{"formula": "ordered Mg0.5Zn0.5Te", "sg": "I-42d", "case": "neutral Mg monovacancy (V_{Mg}), magnesium-rich environment", "xc": "ML-r²SCAN+rVV10", "formation energy [eV]": 4.06}
{"formula": "CaBeO2", "sg": "Pnma", "case": "at 300 kelvin", "xc": "ML-r²SCAN+rVV10", "isotopically pure lattice thermal conductivity [W/(m K)]": 7.4}
{"formula": "Ba7ScRePtW3O21", "sg": "C2/c", "xc": "ML-DFT (r2SCAN)", "hole mass [m_e]": 5.1}
{"formula": "NaFeHBP2O9", "sg": "P-1", "xc": "ML-r²SCAN+U", "shear modulus [GPa]": 47.7}
{"formula": "calcium disilicide", "sg": "R-3m", "xc": "ML-DFT (r2SCAN)", "mean linear thermal expansion at 300 K [ppm/K]": 9.2}
{"formula": "amorphous tantalum tungsten oxide (Ta0.59W0.41O2.705)", "xc": "ML-r²SCAN+rVV10", "remark": "a learned potential made the glass", "density [g/cm³]": 6.42}
{"formula": "Zr6Ta3Sb2CN", "sg": "P-1", "xc": "ML-DFT (r2SCAN)", "formation energy [eV per atom]": -0.76}
{"formula": "amorphous silicon aluminum titanium oxide (Si0.58Al0.35Ti0.07O1.825)", "xc": "ML-DFT (r2SCAN)", "remark": "a learned potential made the glass", "predicted gap with tail states [eV]": 3.25}
{"formula": "Ca2YTa2N5", "sg": "Pmc21", "xc": "ML-DFT (r2SCAN)", "shear modulus [GPa]": 110}
{"formula": "AgZn2GaSe4", "sg": "I-42m", "case": "interstitial F, in the growth that favours it most", "xc": "ML-r²SCAN with HSE06 band edges", "remark": "further charges may be stable", "formation energy with Fermi level in mid gap [eV]": 0.97}
{"formula": "Tl (0001) bonded to rock salt-type ScN (001)", "xc": "ML-r²SCAN+rVV10", "remark": "this method failed a lab check", "work of separation [J/m²]": 0.72}
{"formula": "Al6Te3As2Se3", "sg": "R-3c", "xc": "ML-hybrid DFT (HSE06)", "predicted band gap [eV]": 1.97}
{"formula": "GaZr3N2 (10-10)", "sg": "P63/mmc", "xc": "an ML model of the study of adsorption in HSE06+D4 (starting from r²SCAN+rVV10's structures)", "adsorption energy of CO by HSE06+D4 [eV]": -1.72}
{"formula": "Cd3BeTe4", "sg": "I-42m", "xc": "ML-r²SCAN and r²SCAN+rVV10", "static dielectric constant": 10.3}
{"formula": "TaWNi14 (10-11)", "sg": "R3", "xc": "ML-DFT (r2SCAN)", "surface energy [J/m²]": 2.55}
{"formula": "interface between BaZr and a-SiO2", "xc": "ML-DFT (r2SCAN)", "remark": "a learned potential made the glass; this method failed a lab check", "effective work function [eV]": 2.80}